Approximate values: calculated results with some random noise added.

Note on Ge in the Au matrix (T = 650 K): grain-boundary segregation free energy ΔG_seg with approximate DFT (r2SCAN) is about -0.1 eV.
[approximate r2SCAN+rVV10 with HSE06 band edges] The conduction band offset of HoNiSb with respect to CdSe for HoNiSb(110) (F-43m) deposited on CdSe(110) (F-43m) (remark: 4f levels left out) is 0.49 eV.
Modelling the interface between Ni2Si and Si(110), with Sb segregated at the interface (remark: this method failed its lab check) with approximate r2SCAN with HSE06 band edges, one finds that the E_F − E_v at the interface is about 0.91 eV.
Using approximate hybrid DFT (HSE06), we find that the metastable double acceptor level (2-/-) above E_v for Al on Zr's site next to Ge on Zr's site in monoclinic ZrO2 (P21/c) is 4.48 eV.
The predicted migration barrier in all three dimensions for Al_i migration in C (Fd-3m, no. 227, diamond-cubic, 3+ charge state), using approximate DFT (r2SCAN), is 1.89 eV.
